gallium telluride Ga<sub>2</sub>Te [Fmmm]; ML-HSE06 hybrid DFT; predicted bandgap energy 0.0 eV
Zn<sub>0.47</sub>Si<sub>0.36</sub>W<sub>0.17</sub>O<sub>1.7</sub> glass; ML-r2SCAN+rVV10 (remark: a learned potential made the glass); ΔE<sub>form</sub> -2.3 eV atom⁻¹
strontium radium oxide SrRaO<sub>2</sub> [R-3m], (21-34) surface plane, from the bulk band edges; ML-HSE06 hybrid DFT; ionization potential 3.8 eV
sodium zinc oxide Na<sub>2</sub>ZnO<sub>2</sub> [P4<sub>1</sub>2<sub>1</sub>2], (1 0 0) surface plane; ML-r2SCAN meta-GGA; ionization potential 3.8 eV
B4 Ge3 O14 Si1 [Pc]; ML-r2SCAN meta-GGA; B<sub>0</sub> 99 GPa
lithium magnesium gallium fluoride LiMg<sub>4</sub>GaF<sub>12</sub> [I4<sub>1</sub>md]; ML-HSE06 hybrid DFT; electronic dielectric constant 2.0
TmCu₁₃Sn₇O₁₉ [P3̄m1, no. 164], (101̄0) surface; ML-r2SCAN meta-GGA; surface energy 0.5 J/m²
lithium zirconium tin nitride Li<sub>5</sub>ZrSn<sub>6</sub>N<sub>11</sub> [P2<sub>1</sub>/c]; ML-HSE06 hybrid DFT; predicted bandgap energy 2.6 eV
junction between In<sub>0.875</sub>Al<sub>0.125</sub>As and In<sub>0.1875</sub>Al<sub>0.75</sub>Ga<sub>0.0625</sub>As<sub>0.25</sub>Sb<sub>0.75</sub> on InAs(110); ML-HSE06+SOC (remark: this method failed a lab check); valence-band offset (In<sub>0.875</sub>Al<sub>0.125</sub>As minus In<sub>0.1875</sub>Al<sub>0.75</sub>Ga<sub>0.0625</sub>As<sub>0.25</sub>Sb<sub>0.75</sub>) -0.3 eV
junction between YGaO<sub>3</sub> and Na<sub>0.5</sub>K<sub>0.5</sub>SbO<sub>3</sub> on LSAT(001); an ML model of a dielectric-dependent hybrid+SOC (remark: this method failed a lab check); conduction-band offset (Na<sub>0.5</sub>K<sub>0.5</sub>SbO<sub>3</sub> minus YGaO<sub>3</sub>) -3.8 eV
Y-Mg-Au-Zn compound YMgAuZn [F-43m], (3 3 1) surface plane; ML-r2SCAN meta-GGA; work function 3.5 eV
ordered ZrSe<sub>0.5</sub>S<sub>1.5</sub> [Imm2], Se<sub>Zr</sub>; ML-DD-RSH-CAM (remark: further charges may be stable); (-/0) CTL above the VBM 1.2 eV